Estimated by a model fitted to DFT

| Compound | Functional | Remark | W_sep [J/m²] |
|---|---|---|---|
| Fd-3m ZrW2(110) on Fm-3m Th(110) | surrogate r2SCAN+rVV10 | - | 3.74 |
| TiSi2(021) (Cmcm) on Pa(101) (I4/mmm) | surrogate r2SCAN+rVV10 | - | 3.42 |
| Ti3Al(0001) (P63/mmc) on Bi2Te3(0001) (R-3m) | surrogate r2SCAN+rVV10 | this method failed a lab check: work of separation | 2.01 |
| PbF4(001) (I4/mmm) on Na3OCl(110) (Pm-3m) | surrogate r2SCAN+rVV10 | - | 1.52 |
| Pnma Ir2Si(001) on P4/mmm TaRu(101) | surrogate r2SCAN+rVV10 | - | 4.76 |
| Ru(0001) (P63/mmc) on TeO3(01-12) (R-3c) | surrogate r2SCAN+rVV10 | this method failed a lab check: work of separation | 3.77 |
| Li(110) on TaN(11−20) (ε-TaN structure) | surrogate r2SCAN+rVV10 | this method has passed no lab check, and failed one on pairs that react | 2.15 |
| P6/mmm MgB2(10-10) on P42/nmc HfO2(100) | surrogate r2SCAN+rVV10 | this method failed a lab check: work of separation | 2.32 |
| Fm-3m Al(100) on Pm-3m TmIn3(100) | surrogate r2SCAN+rVV10 | - | 1.8 |
| Nb(100) (Im-3m) on ThN(100) (Fm-3m) | surrogate r2SCAN+rVV10 | - | 2.78 |
| Co(0001) coating on NiSi2(111) | surrogate r2SCAN+rVV10 | this method has passed no lab check, and failed one on pairs that react | 3.54 |
| Al(001) on B-ended MgB2(0001) (aluminium diboride structure) | surrogate r2SCAN+rVV10 | this method has passed no lab check, and failed one on pairs that react | 4.03 |